Surrogate-model predictions

{"compound": "monoclinic HfO₂", "system": "indium–potassium defect pair (In_Hf–Kᵢ)", "method": "ML-HSE06", "complex binding energy (> 0 is attractive) for neutral defects [eV]": 5.53}
{"compound": "MgO", "space_group": "Fm-3m", "system": "Se on O's site next to a vacancy of O", "method": "ML-estimated HSE06", "complex binding energy (> 0 is attractive) for Se_O⁰ + Vac_O²⁺ → (Se_O-Vac_O)²⁺ [eV]": 0.8}
{"compound": "diamond cubic Si", "space_group": "Fd-3m", "system": "S on Si's site next to interstitial Co", "method": "ML-predicted HSE06", "complex binding energy (> 0 is attractive) for Fermi level in the middle of the gap [eV]": 0.56}
{"compound": "anatase TiO₂", "space_group": "I4₁/amd, tetragonal", "system": "aluminum–carbon defect pair (Al_Ti–C_O)", "method": "ML-estimated HSE06", "complex binding energy (> 0 is attractive) for Al_Ti¹⁻ + C_O²⁺ → (Al_Ti-C_O)¹⁺ [eV]": 0.74}